Estimates, from a fitted model

Columns: ML-estimated elastic constant C11 [GPa]; ML-estimated indentation hardness [gigapascals]; ML-estimated modulus of compression [GPa]
Sb2AuCl13 14.9 0.9 10.3
Al-Cu-Pd compound AlCu2Pd 168 3.6 147
Mg2GeS4 88 3.3 56
Y2CeAl4Ge2 149 4.7 82
Ti2B2O7 295 9 108
ScSr2I3Br4 31.6 0.9 15.6
chromium vanadium silicide Cr2.76V0.24Si 383 16 184
gadolinium terbium nitride Gd0.25Tb0.75N 289 12 168
scandium carbide ScC (Fm-3m) 292 15 161
Ba2SrLa2O6 145 4.9 84
Nb-Pt compound Nb0.02Pt0.98 340 0.79 289
Ho4MgNi0.75Co0.25 74 2.5 51
cesium sodium bismuth bromide Cs2NaBiBr6 30.5 0.60 16.5
tin carbide SnC 258 13 139
Ge4.222B0.4C0.6 139 7.7 91
AlF5Na2 80 1.8 45.7